Estimates, from a fitted model

Columns: ML-estimated lattice thermal conductivity [W/(m K)]; ML-estimated ΔH_f [eV/atom]; ML-estimated Debye characteristic temperature [K]; ML-estimated melting temperature [K]; ML-estimated room-temperature thermal conductivity [W/(cm K)]
IrGa<sub>3</sub>Pt<sub>0.0016</sub>Au<sub>0.0024</sub>, 1.4, -0.42, 286, 1200, 0.023
Cu<sub>0.01</sub>Bi<sub>1.8</sub>In<sub>0.2</sub>Te<sub>2</sub>S [R-3m, No. 166], 0.55, -0.26, 162, 900, 0.0058
SrIr(NiSb)<sub>2</sub>, 2.8, -0.53, 243, 1500, 0.10
Sr<sub>5</sub>Al<sub>2</sub>As<sub>6</sub>, 1.4, -1.1, 264, 1600, 0.013
Tl2B2S7, 1.0, -0.37, 185, 710, 0.011
PbS<sub>0.54</sub>Se<sub>0.46</sub>, 1.4, -0.50, 172, 1300, 0.014
Ho<sub>4</sub>Re<sub>3</sub>Te<sub>3</sub>O<sub>9</sub>, 4.6, -2.4, 269, 1800, 0.028
YGeRh<sub>2</sub>, 5.3, -0.9, 329, 1800, 0.18
Pt<sub>0.99</sub>Rh<sub>0.01</sub>As<sub>2</sub>, 19, -0.61, 372, 1600, 0.15
As<sub>2</sub>Cd<sub>3</sub>P<sub>2</sub>Sn<sub>2</sub>, 2.7, -0.16, 217, 930, 0.020
Mn<sub>1.92</sub>CsSb<sub>2</sub>Pt<sub>0.08</sub>, 1.4, -0.39, 171, 1200, 0.015
CaCd<sub>2</sub>Bi<sub>2</sub>, 1.0, -0.39, 156, 850, 0.013
CoSi<sub>0.51</sub>Ge<sub>0.49</sub>, 5.8, -0.35, 476, 1500, 0.045
AgGeO<sub>2</sub>, 5.7, -1.2, 318, 1200, 0.049
SbTe<sub>7</sub>GeCr<sub>3</sub> [P-3m1, No. 164], 1.1, -0.30, 193, 1000, 0.010
CuIn<sub>0.8</sub>Al<sub>0.2</sub>Te<sub>2</sub>, 3.6, -0.36, 199, 1100, 0.026
Tl2SiAg4S7, 0.39, -0.32, 168, 890, 0.0031
Sb<sub>2</sub>Be<sub>2</sub>Eu, 6.6, -0.50, 269, 1500, 0.066
CoSnBr [F-43m, No. 216], 2.1, -0.42, 247, 960, 0.019
AuCuSi, 2.3, -0.07, 270, 970, 0.31
SmOs<sub>2</sub>Ni<sub>2</sub>, 6.4, -0.19, 263, 1800, 0.14
YbSbS [Pnma, No. 62], 3.0, -1.5, 230, 1600, 0.043
BaMg5As4 [P-3m1], 3.6, -0.9, 337, 1700, 0.036
Cr<sub>0.1</sub>Mn<sub>0.9</sub>P, 10, -0.52, 562, 1400, 0.062